Task: estimate the ML-DFT-r2SCAN result for In4PdYZn2 (space group R-3m, no. 166).
Answer: intraband plasma frequency 5.04 eV